Estimated by a model fitted to DFT

Task: estimate the ML-r2SCAN+rVV10 result for P6/mmm ZrB2(10-11) on P21/c Ag2SiS3(001) (remark: this method failed a lab check: work of separation).
Answer: work of separation 1.6 J m-2

Task: estimate the ML-r2SCAN+rVV10 result for P4/mmm NbIr(100) on P42/mnm TaO2(110).
Answer: work of separation 2.51 J m-2

Task: estimate the ML-r2SCAN+rVV10 result for AlB2-type ThNi$_2$(10-11)/monoclinic Ni$_3$Sn$_4$(001).
Answer: work of separation 2.53 J m-2

Q: What does ML-r2SCAN+rVV10 give for monoclinic BiVO$_4$(010)/monoclinic HfSe$_3$(001)?
A: The work of separation is 0.29 J m-2.